The following values are all machine-learning estimates of the named functional's results, rather than calculations or measurements. Some random noise has been added.

For O on As's site next to O on As's site in cubic BAs (F-43m), estimated HSE06 gives the binding energy Eb for neutral defects (positive if bound) as 1.1 eV.
The estimated r2SCAN data give the relaxed separation work for the Cd(0001)-on-ZrC(001) interface carrying F at 0.93 monolayer coverage (remark: not checked against measurements) as 1.1 J m-2.
The dopant segregation energy (positive if the dopant prefers the semiconductor interior to every interface site) obtained with estimated r2SCAN for a single Zr interstitial at the plane of contact between ScSi (CrB type) and Si(111) (remark: an idealized interface) is -1.64 eV.
With exchange and correlation described by estimated HSE06, the binding energy of the complex for neutral defects (positive means attraction) for Bi on P's site next to interstitial Ta in zinc-blende InP (F-43m) is 0.3 eV.
The estimated HSE06 functional places the interstitial trapping energy (energy before capture minus energy after, neutral charge states throughout) for the Ta interstitial held at a cluster of one Te substituted next to a vacancy in Si-I at about 3.7 eV.
Property: dopant segregation energy; system: a single Hf interstitial at an interface site in the In/Si(111) stack (remark: an idealized interface); estimated r2SCAN value: -0.8 eV.
We report the estimated HSE06 attachment energy (one extra neutral interstitial joining a neutral cluster, positive if bound) for one Mo atom in an interstitial position attached to a complex of one vacancy and two Se on adjoining lattice sites in Si as 2.13 eV.
Within estimated HSE06, the incremental interstitial binding energy for an extra B atom between lattice sites bound to a single S2V defect in diamond-cubic germanium (#227) (remark: all defects neutral) comes to about 2.75 eV.
We consider interstitial Ni next to a substitutional N impurity at the O site in ceria (CeO$_2$) (Fm-3m, no. 225), for which the estimated HSE06 association energy for neutral defects (> 0 is attractive) is about 2.70 eV.
Estimated HSE06 | a bismuth substitutional on phosphorus adjacent to a zirconium substitutional on gallium (BiP–ZrGa) in gallium(III) phosphide | complex binding energy (energy released on pairing) for neutral pair from neutral constituents | 0.1 eV
The estimated HSE06 prediction for the pair binding energy for neutral defects (isolated defects minus complex) of Mn on Si's site next to interstitial Ni in zinc-blende SiGe (F-43m, an ordered alloy) is 1.8 eV.
The estimated HSE06 number for the Eb for neutral pair from neutral constituents (energy released on pairing) of the phosphorus-tungsten pair (PO–WHf) in o-HfO₂ (Pca2₁, #29) is 1.6 eV.
With exchange and correlation described by estimated r2SCAN, the separation energy per unit area (after relaxation, impurity kept on the side that minimizes the energy) for In(101) on WSi2(001) with S at an areal density of 8.5 nm^-2 trapped beneath the film (remark: not checked against measurements) is about 0.5 J m-2.
